A fitted model's guesses for possibly hypothetical materials (not calculations).

ML-r2SCAN predicts that RbYF₄ [#144] has a m_e* of 0.61 m_0. ML-r²SCAN+rVV10 predicts that the KPd₂In₃ (111) surface [#63] has a WF of 3.19 eV. ML-r²SCAN+rVV10 gives single-layer α-In₂Se₃ (tetrahedral In down) in contact with TaSe₂ an unrelaxed work of adhesion of 0.24 J/m2. ML-r²SCAN+U predicts that YV3O9 [Cc] has a hole eff. mass of 9.4 m_0. ML-r2SCAN gives MgNi₄S₅ [#38] a predicted band gap of 0.00 eV. ML-r2SCAN predicts that InW on amorphous SiO2 (remark: a learned potential made the glass; this method failed a lab check) has an eWF of 4.13 eV. ML-r2SCAN predicts that BaMg4Zn2CO9 [P4] has a static dielectric constant ε_0 of 12.6. ML-r²SCAN with HSE06's shift predicts that amorphous Ta72Mg16Al12 oxide (remark: a learned potential made the glass; this method failed a lab check) has a predicted optical band gap (Tauc) of 4.78 eV.